formula & space group & system & method & remark & result \\
\hline
BeSiN2 & No. 33 & neutral V(Si), Si-rich & ML-DFT-r2SCAN & - & defect formation energy 11.05 eV \\
PuBr3-type dysprosium chloride (001) on a Cu3Au-type VIr3(110) substrate & - & - & ML-r2SCAN+rVV10 & this method failed a lab check & work of separation 1.02 J/m² \\
Ge/In0.375Al0.25Ga0.375As0.25P0.75 on Si0.875Sn0.125(001) & - & - & ML-HSE06+SOC & this method failed a lab check & electron barrier from the first layer into the second 0.21 eV \\
IrNa2K2O4 & No. 12 & - & ML-DFT-r2SCAN & - & estimated band gap 0.85 eV \\
tetragonal magnesium fluoride (110) on an orthorhombic germanium selenide (100) substrate & - & - & ML-r2SCAN+rVV10 & this method failed a lab check & work of separation 0.24 J/m² \\
LiYV2O6 & P42/nmc & (101) surface & ML-DFT-r2SCAN & - & surface energy 1.05 J/m² \\
a-ZrO2–crystalline W3TaC4 interface & - & - & ML-DFT-r2SCAN & a learned potential made the glass; this method failed a lab check & effective work function 4.04 eV \\
amorphous Y58Hf42 oxide & - & - & ML-DFT-r2SCAN & a learned potential made the glass & static dielectric constant 19.1 \\
Fm-3m YP(100) on Cmc21 Y3GaO6(110) & - & - & ML-r2SCAN+rVV10 & this method failed a lab check & work of separation 1.02 J/m² \\
CaAl2O4 & P-42m & - & ML-DFT-HSE06 & - & electronic permittivity 2.60 \\
CaYAgS3 & Cmcm & (130) surface, from the bulk band edges & ML-DFT-r2SCAN & - & ionization potential 4.83 eV \\
C24H14O4(011) surface & No. 2 & - & ML-DFT-r2SCAN & - & surface energy 0.06 J/m² \\